Surrogate-model predictions for materials that may not exist:

ML-r2SCAN run on LaIr2Si2 (space group I4/mmm) finished: ħω_p (max) = 5.2 eV
ML-r2SCAN run on PtCrTiSe6 (space group P42nm) finished: ħω_p (max) = 2.3 eV
ML-r2SCAN run on MnCoSi (space group P-3m1) finished: ħω_p (max) = 3.7 eV
ML-r2SCAN run on MgMn2VNi4 (space group I-4m2) finished: ħω_p (max) = 4.0 eV
ML-r2SCAN run on Y3Cr (space group Cmcm) finished: ħω_p (max) = 2.3 eV
ML-r2SCAN run on Ca2Cu7Zn3 (space group P2/m) finished: ħω_p (max) = 7.4 eV
ML-r2SCAN+rVV10 run on La2AlZnGaAuSe8 (space group C2/m) finished: ħω_p (max) = 2.1 eV
ML-r2SCAN run on Ca4HfSi7Pt8 (space group Pc) finished: ħω_p (max) = 3.8 eV
ML-r2SCAN run on La2Fe2N2Pt (space group C2/m) finished: ħω_p (max) = 2.6 eV
ML-r2SCAN run on SrGe4Sn2 (space group C2/c) finished: ħω_p (max) = 2.0 eV
ML-r2SCAN run on Ac3LaGaCoSi9 (space group P-421m) finished: ħω_p (max) = 3.1 eV
ML-r2SCAN run on TiV2Cr2 (space group Cmcm) finished: ħω_p (max) = 4.7 eV